Task: estimate the ML-G0W0 with spin-orbit coupling result for Mg3Be3As4O16 [R-3m].
Answer: predicted band gap 6.88 eV

Q: What does ML-HSE06, on the structure from r2SCAN+rVV10 give for HfO(TeO3) [P21/c]?
A: The ε∞ (HSE06) is 4.31.